1. Li2CaH4 (Pbam), (010) surface: ML-r²SCAN+rVV10 E_vac − E_VBM 5.50 eV
2. SrCaCr2O8 (I-4m2): ML-DFT (r2SCAN) ε(0) 8.1
3. Ca2MnGa3 (R-3m): ML-DFT (r2SCAN) bulk modulus B0 57 GPa
4. amorphous SiO2/HfO2 with an oxide layer of 75% Dy and 25% W: ML-DFT (r2SCAN) (remark: a learned potential made the glass; this method failed a lab check; the HfO2 is largely crystalline) threshold-voltage change (ΔVTH) -0.265 V
5. SrCo3O13P3 (P21/m, monoclinic): ML-hybrid DFT (HSE06) estimated band gap 2.41 eV
6. Al2LaAcCl12 (P21/c, monoclinic): ML-r²SCAN+rVV10 estimated band gap 4.42 eV
7. V3Na2Rb8TeSe16 (P4mm, tetragonal): ML-r²SCAN+rVV10 bulk modulus B0 18.3 GPa
8. S3H3O3F4 (C2/c, monoclinic): ML-r²SCAN+rVV10 electron effective mass m* 7.7 mₑ
9. HfLiKS3 (Cmcm, orthorhombic): ML-hybrid DFT (HSE06) estimated band gap 2.50 eV
10. amorphous SiBaBCaOxNy (Si:Ba:B:Ca = 52:35:7:6, O:N = 43:57): ML-DFT (r2SCAN) (remark: a learned potential made the glass) static dielectric constant 11.7
11. (103) Sn2AuMgCa4 surface (I4/mcm, tetragonal): ML-DFT (r2SCAN) work function φ 2.90 eV
12. ordered Zr1.5Ti1.5ZnCuO7 (Cc, monoclinic), titanium vacancy diffusion, ion charge: 3, path: the easiest: ML-r²SCAN on a learned potential's paths activation energy for migration 1.87 eV
13. amorphous S84Ta16 oxide: ML-DFT (r2SCAN) (remark: a learned potential made the glass) per-atom formation energy -2.11 eV per atom
14. AlPd2Ge (P21, monoclinic): ML-DFT (r2SCAN) bulk modulus B0 146 GPa
15. ordered K4Ba0.5Ca0.5Y6S12 (C2/m, monoclinic): ML-DFT (r2SCAN) ε(0) 12.3
16. CdHo4S7 (Cm, monoclinic), diffusion of interstitial holmium, ion charge: 1, path: the easiest: ML-HSE06 on a learned potential's paths activation energy for migration 1.71 eV